Output of a DFT surrogate for known or invented materials (not simulated directly).

Calculations on NaAlGe2O6 (C2/c, #15) with ML-r2SCAN yield a K of 113 GPa. With ML-r2SCAN, we obtain for Y2Ag2Zn (C2/m, #12) a K of 70 GPa. With ML-r2SCAN+rVV10, we obtain for C20H18CdS2O10 (P-1, #2) a K of 14 GPa. With ML-r2SCAN, we obtain for Ba4HfAu3 (Pmm2, #25) a K of 26 GPa. Calculations on NiCu2Au2Zn2 (C2/m) with ML-r2SCAN yield a K of 148 GPa. With ML-r2SCAN, we obtain for GdMg (I-4, #82) a K of 39 GPa. With ML-r2SCAN, we obtain for SrPd8Al4 (P21/c, #14) a K of 128 GPa. With ML-r2SCAN, we obtain for Mn6CoIr (P4/mmm, #123) a K of 128 GPa. Calculations on Au4MgRu3 (P4/mmm, #123) with ML-r2SCAN yield a K of 171 GPa. With ML-r2SCAN, we obtain for GaVO4 (C2/m, #12) a K of 167 GPa. Calculations on LaPd4Ge8 (I4/mmm) with ML-r2SCAN yield a K of 105 GPa. Calculations on CaBa3Cu8 (R3m) with ML-r2SCAN yield a K of 49 GPa. Calculations on BaSrPt2Mg4 (Amm2, #38) with ML-r2SCAN yield a K of 40 GPa. Calculations on V3Cu2Ga2 (R-3m, #166) with ML-r2SCAN yield a K of 135 GPa. With ML-r2SCAN, we obtain for Nb2PtIn3 (P63/mmc, #194) a K of 144 GPa. Calculations on Ca3MoN3 (P63/m, #176) with ML-r2SCAN+rVV10 yield a K of 71 GPa. Calculations on Hf3Sb2Ge3 (P-62m, #189) with ML-r2SCAN yield a K of 104 GPa. Calculations on PdGaSi (F-43m) with ML-r2SCAN yield a K of 129 GPa. With ML-r2SCAN+rVV10, we obtain for Be6RuO2 (P42/m, #84) a K of 173 GPa. Calculations on Sc3TaGd8 (P1, #1) with ML-r2SCAN yield a K of 46 GPa. Calculations on Rh4Co3V2O14 (P-1) with ML-r2SCAN yield a K of 181 GPa. With ML-r2SCAN, we obtain for SrCa2MgSi2O8 (P-3m1, #164) a K of 119 GPa. With ML-r2SCAN, we obtain for Mn5NbV8Cr5C (I4/mmm, #139) a K of 114 GPa. With ML-r2SCAN, we obtain for FrNpAsPO5F5 (P21/c, #14) a K of 23 GPa.